Estimates for ideal, clean interfaces

ML-predicted r²SCAN+rVV10 predicts that a film of zirconium(0001) on zircon-type zirconium silicate (100) (remark: this method failed a lab check: a work of adhesion's change between two substrates) has a work of separation of 1.9 J/m².
ML-predicted r²SCAN+rVV10 gives MAX-phase V2GaC(0001)/cubic praseodymium hexaboride (111) a work of separation of 4 J/m².
ML-predicted r²SCAN+rVV10 predicts that cubic cobalt monosilicide (100)/cuprite cuprous oxide (111) (remark: this method failed a lab check: work of separation) has a work of separation of 2.2 J/m².
ML-predicted r²SCAN+rVV10 predicts that fcc gold(111)/orthorhombic strontium carbonate (001) (remark: this method failed a lab check: work of separation) has a work of separation of 0.5 J/m².